Estimated by a model fitted to DFT

{"formula": "bixbyite In2O3", "sg": "Ia-3", "case": "Br on O's site next to a vacancy of In", "xc": "surrogate HSE06", "remark": "shallow levels aren't counted", "transition level below conduction band (0/-2) [eV]": 0.41}
{"formula": "HfZrO4", "sg": "Pc", "case": "N on O's site next to S on O's site, an ordered alloy", "xc": "ML-estimated HSE06", "remark": "shallow levels aren't counted", "transition level below conduction band (+7/+5) [eV]": 4.5}
{"formula": "α-Al2O3", "sg": "R-3c", "case": "Ti on Al's site next to interstitial Co", "xc": "ML-estimated HSE06", "remark": "shallow levels aren't counted", "transition level below conduction band (-1/-2) [eV]": 0.46}
{"formula": "α-quartz SiO2", "sg": "P3221", "case": "Be on Si's site next to interstitial F", "xc": "ML-estimated HSE06", "remark": "shallow levels aren't counted", "transition level below conduction band (-2/-3) [eV]": 3.02}
{"formula": "3C-SiC", "sg": "F-43m, cubic", "case": "Ge–Zn defect pair (Ge_Si–Zn_C)", "xc": "surrogate HSE06", "remark": "shallow levels aren't counted", "transition level below conduction band (-1/-2) [eV]": 0.54}
{"formula": "m-ZrO2", "case": "Mg–Nb defect pair (Mg_Zr–Nb_Zr)", "xc": "ML-estimated HSE06", "remark": "shallow levels aren't counted", "transition level below conduction band (+1/-1) [eV]": 4.04}
{"formula": "monoclinic Ga2O3", "case": "In–Ni defect pair (In_Ga–Ni_i)", "xc": "ML-predicted HSE06", "remark": "shallow levels aren't counted", "transition level below conduction band (+2/+1) [eV]": 1.75}
{"formula": "hexagonal La2O3", "case": "Co–N defect pair (Co_i–N_i)", "xc": "surrogate HSE06", "remark": "shallow levels aren't counted", "transition level below conduction band (0/-1) [eV]": 1.07}